Estimates, from a fitted model

Columns: ML-estimated thermal conductivity [W/(m K)]; ML-estimated Debye temperature [K]; ML-estimated formation enthalpy [eV/atom]; ML-estimated polycrystalline bulk modulus [gigapascals]
Zr0.56Ti0.44CoSb: 11.8, 397, -0.72, 131
Li3SF: 4.28, 629, -2.17, 55
SbSClO: 1.44, 183, -0.89, 18.9
IrS: 32.4, 279, -0.36, 191
Ti4.552Zr0.4Si2.88Al0.168: 11.6, 559, -0.77, 135
CeOSbTe2: 0.73, 179, -1.55, 49.4
K4In3BiW6O26: 1.67, 287, -2.14, 67
Ba0.52Sr0.48SnO3: 3.77, 515, -2.59, 165